Properties predicted by machine learning for materials that may not exist (not simulated directly).

Compound & Functional & Remark & Hole barrier from the first layer into the second [eV] \\
\hline
β-Ga2O3/β-In0.5Ga1.5O3 on β-Al0.5In0.25Ga1.25O3(010) & an ML model of a dielectric-dependent hybrid + SOC & this method failed a lab check & -0.04 \\
silver tantalate/potassium tantalate, strained to La0.5Y0.5ScO3 (001) & an ML model of a dielectric-dependent hybrid + SOC & this method failed a lab check & 0.61 \\
La0.5Bi0.5Al0.5Sc0.5O3/potassium niobate, strained to SrTiO3 (001) & an ML model of a dielectric-dependent hybrid + SOC & this method failed a lab check & 0.89 \\
β-AlInxGa1−xO3 (x = 0.25)/β-Al0.5In0.25Ga1.25O3, strained to β-Al1.5Ga0.5O3 (−201) & an ML model of a dielectric-dependent hybrid + SOC & this method failed a lab check & -0.21 \\